{"compound": "Cs4OF2", "space_group": "Pbam", "method": "ML-r²SCAN+rVV10", "effective mass of electrons [m_e]": 0.46}
{"compound": "CaGa₂S₄", "space_group": "P6₁", "method": "ML-r²SCAN+rVV10", "effective mass of electrons [m_e]": 0.64}
{"compound": "BeZnTeSe", "space_group": "P21", "method": "ML-r²SCAN+rVV10", "effective mass of electrons [m_e]": 0.38}
{"compound": "MgFe3O4", "space_group": "Pmn21", "method": "ML-r²SCAN+U", "effective mass of electrons [m_e]": 0.42}
{"compound": "Fe₇Fr₁₄Li₆O₃₂", "space_group": "P1̄", "method": "ML-r²SCAN+U", "effective mass of electrons [m_e]": 17.6}
{"compound": "AcBiOS₂", "space_group": "P4/nmm", "method": "ML-r²SCAN+rVV10", "effective mass of electrons [m_e]": 0.204}
{"compound": "Mo3ReAsTe7", "space_group": "Pm", "method": "ML-r²SCAN", "effective mass of electrons [m_e]": 1.04}
{"compound": "Mg₃Rb₂Te₄", "space_group": "P1̄", "method": "ML-r²SCAN+rVV10", "effective mass of electrons [m_e]": 0.255}
{"compound": "H₁₄O₂Se₉", "space_group": "P2₁", "method": "ML-r²SCAN+rVV10", "effective mass of electrons [m_e]": 1.82}
{"compound": "Cr₇O₃₉Sr₁₇Zn", "space_group": "C2/m", "method": "ML-r²SCAN", "effective mass of electrons [m_e]": 14.1}
{"compound": "CH₄", "space_group": "P2₁/c", "method": "ML-r²SCAN+rVV10", "effective mass of electrons [m_e]": 0.80}
{"compound": "BrNa₃O₃", "space_group": "I4cm", "method": "ML-r²SCAN", "effective mass of electrons [m_e]": 2.9}
{"compound": "O₄TeZn", "space_group": "P2₁/c", "method": "ML-r²SCAN", "effective mass of electrons [m_e]": 0.30}
{"compound": "H₆Na₂Pd", "space_group": "Fm3̄m", "method": "ML-r²SCAN", "effective mass of electrons [m_e]": 0.46}
{"compound": "PaRb₂SrTe₄", "space_group": "P2/m", "method": "ML-r²SCAN+rVV10", "effective mass of electrons [m_e]": 7.8}
{"compound": "LiNbO₃", "space_group": "R3̄c", "method": "ML-r²SCAN", "effective mass of electrons [m_e]": 0.66}
{"compound": "Ti4Si3PdO4F24", "space_group": "Cmcm", "method": "ML-r²SCAN+rVV10", "effective mass of electrons [m_e]": 8.4}
{"compound": "As₂Ge₃S₅Te", "space_group": "P222₁", "method": "ML-r²SCAN+rVV10", "effective mass of electrons [m_e]": 0.69}
{"compound": "Au₈Lu₃O₄₈Y₂₁", "space_group": "C2/m", "method": "ML-r²SCAN", "effective mass of electrons [m_e]": 1.82}
{"compound": "CrH₁₂N₄O₄Pd", "space_group": "I4₁/amd", "method": "ML-r²SCAN+rVV10", "effective mass of electrons [m_e]": 7.1}
{"compound": "Cl₆Cs₂NaSm", "space_group": "Fm3̄m", "method": "ML-r²SCAN+rVV10", "effective mass of electrons [m_e]": 1.89}
{"compound": "KAgSe2", "space_group": "P21/c", "method": "ML-r²SCAN+rVV10", "effective mass of electrons [m_e]": 0.47}
{"compound": "Cl₃Cs₂IPb", "space_group": "I4mm", "method": "ML-r²SCAN+rVV10", "effective mass of electrons [m_e]": 0.41}
{"compound": "Cr₂GaS₆Y", "space_group": "P2₁/m", "method": "ML-r²SCAN", "effective mass of electrons [m_e]": 1.99}
{"compound": "Tl2Sr3Br8", "space_group": "C2/m", "method": "ML-r²SCAN+rVV10", "effective mass of electrons [m_e]": 0.74}
{"compound": "CuLaO₆RuSr", "space_group": "Pc", "method": "ML-r²SCAN+U", "effective mass of electrons [m_e]": 3.1}
{"compound": "O₅Y₂Zr", "space_group": "C2/c", "method": "ML-r²SCAN", "effective mass of electrons [m_e]": 1.18}
{"compound": "InAgZrSe3", "space_group": "Cmcm", "method": "ML-r²SCAN", "effective mass of electrons [m_e]": 0.58}
{"compound": "La₃O₁₂Sb₅", "space_group": "I4̄3m", "method": "ML-r²SCAN", "effective mass of electrons [m_e]": 4.0}
{"compound": "I₆PuSb", "space_group": "C2", "method": "ML-r²SCAN+rVV10", "effective mass of electrons [m_e]": 16.1}
{"compound": "Li₂O₆PtTl₂", "space_group": "P1", "method": "ML-r²SCAN", "effective mass of electrons [m_e]": 0.48}
{"compound": "BaBi₂Ca₂", "space_group": "P3̄m1", "method": "ML-r²SCAN+rVV10", "effective mass of electrons [m_e]": 0.61}